Sr2MgNi4Ge3 (P-4m2) | ML-r2SCAN meta-GGA | solar absorptance at zero transmittance: 38.6 %